Estimates, from a fitted model

Columns: ML-estimated Debye temperature [K]; ML-estimated polycrystalline Young's modulus [GPa]
Lu<sub>3</sub>Bi<sub>4</sub>Pt<sub>3</sub>: 179 97
GeTePbS: 162 36.5
CaRhSn4Si2: 265 95
Gd<sub>3</sub>Ni<sub>3</sub>P<sub>4</sub>: 332 151
Cr<sub>5</sub>Ge<sub>3</sub>: 444 170
Pm<sub>0.4</sub>Sc<sub>0.6</sub>: 234 60
Mg2V3O8: 493 118
Mn<sub>2.5004</sub>Al<sub>0.1596</sub>Rh<sub>5</sub>B<sub>2</sub>: 362 221
HoIrO6Sr2: 397 150
FeSb6S: 244 90
LaSi<sub>2</sub>Pd<sub>3</sub>: 296 133
Ag<sub>4</sub>PbI<sub>2</sub>Cl<sub>4</sub>: 119 20.1
LaNiCrN: 324 136
GdRh2.9Co0.1B: 312 177
TaGeS<sub>2</sub>: 274 101
RbGdS<sub>4</sub>: 247 52
Pr<sub>26</sub>Fe<sub>8</sub>Ga<sub>9</sub>: 184 53
Ca<sub>3</sub>Sb<sub>1.4925</sub>Bi<sub>0.4975</sub>Te<sub>0.0095</sub>Se<sub>0.0005</sub>: 225 53